Predictions of a model fitted to DFT (not first-principles results)

With an ML model of the study of adsorption in HSE06 (starting from r2SCAN+rVV10's structures), we obtain for CaHg2Te3(010) surface (space group #9) a HSE06 adsorption energy of O of 1.55 eV. Calculations on Rh2LiKO4 (space group #164) with ML-r2SCAN+rVV10 yield a predicted band gap Eg of 1.85 eV. Calculations on the InP/Zn0.625Hg0.375Se interface, (110) orientation, at the in-plane lattice constant of InP with ML-HSE06 with spin–orbit coupling (remark: this method failed a lab check) yield a conduction band offset ΔEc (positive if lower in InP) of -0.44 eV. Calculations on amorphous Si49B26In25 oxynitride with 51% N with ML-r2SCAN+rVV10 (remark: a learned potential made the glass) yield a formation energy of -1.65 eV/atom. With ML-r2SCAN with HSE06's shift, we obtain for amorphous ZrLaHfOx (Zr:La:Hf = 61:34:5) (remark: a learned potential made the glass; this method failed a lab check) a predicted Tauc gap energy ET of 5.21 eV. With ML-DFT (r2SCAN), we obtain for potassium hexafluoronickelate(IV) (space group #164) a predicted band gap Eg of 2.54 eV. Calculations on SnGeS2(10-14) surface (space group #148) with ML-r2SCAN+rVV10 yield an ionization energy of 4.89 eV. With ML-r2SCAN with HSE06 band edges, we obtain for Mg on Y's site in KY3F10 (space group Fm-3m) (remark: further charges may be stable) an acceptor level (-/0) above Ev of 2.99 eV. With ML-r2SCAN+rVV10, we obtain for Fm-3m Pt(110) on Fd-3m ZnAl2S4(110) (remark: this method failed a lab check) an interfacial work of separation of 1.91 J m⁻². Calculations on H26C23N4O12 (space group #146) with ML-r2SCAN+rVV10 yield a hole effective mass of 16.3 m_0. Calculations on the (10-1) surface of Y2Ca2O7 (space group P21) (from the bulk band edges) with ML-DFT (r2SCAN) yield an ionization energy of 5.08 eV. Calculations on Pt2Ti3B4 (space group #147) with ML-DFT (r2SCAN) yield a mean linear CTE at 300 K of 7.6 ppm/K. Calculations on thorium disilicide (space group #191) with ML-DFT (r2SCAN) yield a predicted band gap Eg of 0.00 eV. With ML-DFT (r2SCAN), we obtain for a-HfO2 with a GaTi metal gate (remark: a learned potential made the glass; this method failed a lab check) an effective gate work function φm,eff of 3.78 eV. With ML-HSE06 with spin–orbit coupling, we obtain for the GaP0.75As0.25/AlSb0.0625As0.9375 interface, (001) orientation, at the in-plane lattice constant of AlSb (remark: this method failed a lab check) a conduction band offset ΔEc (positive if lower in GaAs0.25P0.75) of 0.46 eV. Calculations on H11C7N5O2 (space group #111) (300 K) with ML-DFT (r2SCAN) yield a lattice thermal conductivity without isotope scattering of 2.18 W/m-K. With ML-r2SCAN+rVV10 with HSE06 band edges, we obtain for the PdCoO2(0001) [R-3m]/Si2N2O(010) [Cmc21] interface (remark: this method failed a lab check) a φBn of 4.35 eV. With ML-DFT (r2SCAN), we obtain for amorphous Co–Fe–Si (60 at.% Co, 6 at.% Fe and 34 at.% Si) (remark: a learned potential made the glass) a density ρ of 7.28 g cm⁻³. Calculations on Fe2Te (space group P2/m) with ML-DFT (r2SCAN) yield a bulk modulus B0 of 39.2 GPa. Calculations on bilayer CuBr(OH) with ML-r2SCAN+rVV10 (remark: this method failed a lab check) yield a work of adhesion of 0.389 J m⁻². With ML-DFT (r2SCAN), we obtain for amorphous SiTaAlOx (Si:Ta:Al = 46:38:16) (remark: a learned potential made the glass) a predicted E_gap (incl. tail states) of 3.80 eV. With ML-DFT (r2SCAN), we obtain for Al2Ni9Nb (space group #21) a plasma energy of 2.57 eV. With ML-DFT (r2SCAN), we obtain for Al3IrF12(10-2) surface (space group #2) a surface formation energy of 1.01 J m⁻². With ML-DFT (r2SCAN), we obtain for SbP2O6 (space group #63) an intrinsic resistivity at 300 K of 52 μΩ-cm.